Estimates, from a fitted model

Columns: ML-estimated E_g [eV]; ML-estimated formation enthalpy [eV atom⁻¹]; ML-estimated thermal conductivity [W/(m K)]; ML-estimated volume per atom V₀ [Å³]; ML-estimated Debye temperature θ_D [K]
Fe5ClO7 is 2.0 -1.62 7.3 12.10 441
FeLiP2S7 is 1.8 -0.59 2.06 21.4 262
InAsS3 is 2.0 -0.43 1.11 22.6 222
YbP2BiO8 is 3.5 -2.70 2.72 12.87 394
Ce0.14Bi1.86S3 is 1.0 -0.44 0.72 25.2 200
MgCdGeS4 is 3.1 -0.91 1.50 22.6 282
RbBa2V5O15 is 2.7 -2.63 1.48 15.91 297
Ca0.06Ba0.95AgSb is 0.75 -0.81 1.75 30.7 219
Li3AlP1.8Sb0.2 is 2.2 -0.81 4.06 16.75 517
K2TiCuSe4 is 1.6 -1.12 0.96 27.6 183
Zr0.62Si0.38Se2 is 1.3 -1.14 2.26 25.1 212
ZnV4Ta2O16 is 2.5 -2.52 2.73 14.93 383
La2Co0.25Ca0.75TiO6 is 2.1 -3.51 2.14 12.90 463
CuIn0.95Al0.05Se2 is 1.1 -0.54 3.68 24.1 224
Li4TaN2.7S0.3 (Ibca, orthorhombic) is 3.1 -1.04 3.84 11.29 474
CuTaNa2Se4 is 2.4 -0.92 1.24 27.6 145
InLiRb2I6 is 2.2 -1.22 0.366 40.7 113
CuScSe2 is 1.3 -1.27 2.16 20.8 254
AlGdBa2Te5 (Cmc2_1, orthorhombic) is 1.5 -1.52 0.64 35.0 171
La2AlCa0.05B0.95O6 is 6.1 -3.58 4.69 11.23 506
BaGa2SiSe6 is 2.8 -1.09 0.65 26.1 220
CsVPbO4 is 3.1 -2.12 1.07 19.62 201
Tl2PrAs2S7 is 1.9 -0.67 0.61 25.5 189
Cs2Tl0.3K0.7AgF6 is 1.6 -2.31 0.89 19.71 188
CsEu0.85Cu0.15Cl3 is 2.9 -2.47 0.84 33.7 166
B9.85Ti0.15H16CO is 4.7 -0.23 3.17 8.93 373
Na0.02Li1.98Ga2GeO6 is 5.1 -2.24 5.7 11.30 501
BiFe2RbO5 is 1.8 -1.62 2.64 14.50 327
SrGe0.85Si0.15TeO6 (P312) is 4.5 -2.12 5.1 13.25 443
BaLi1.9Tl0.1SnS4 is 3.0 -1.41 1.56 23.7 263
AsKO6W is 3.5 -1.98 2.41 14.71 340
Ga0.94B0.06N is 3.4 -0.73 29.5 11.16 643